# Surrogate-model predictions for materials that may not exist

amorphous Sc56S44 oxynitride with 15% N; ML-r2SCAN meta-GGA (remark: a learned potential made the glass); formation energy E_f: -2.7 eV/atom
amorphous Ir–Ga–S (55 at.% Ir, 25 at.% Ga and 20 at.% S); ML-r²SCAN+D3 (remark: a learned potential made the glass); formation energy E_f: -1.3 eV/atom
amorphous Si0.47Y0.37Mg0.16Ox; ML-r2SCAN meta-GGA (remark: a learned potential made the glass); formation energy E_f: -3.3 eV/atom
amorphous Si0.36Y0.32Ta0.32Ox; ML-r2SCAN meta-GGA (remark: a learned potential made the glass); formation energy E_f: -3.2 eV/atom
amorphous Si93V7 oxide; ML-r2SCAN meta-GGA (remark: a learned potential made the glass); formation energy E_f: -2.9 eV/atom
amorphous Ti0.61Al0.24Te0.15Ox; ML-r2SCAN meta-GGA (remark: a learned potential made the glass); formation energy E_f: -2.7 eV/atom
amorphous Y0.53Sr0.41Ti0.06Ox; ML-r2SCAN meta-GGA (remark: a learned potential made the glass); formation energy E_f: -3.3 eV/atom
amorphous Si0.74Mg0.16Sc0.1Ox; ML-r2SCAN meta-GGA (remark: a learned potential made the glass); formation energy E_f: -3.0 eV/atom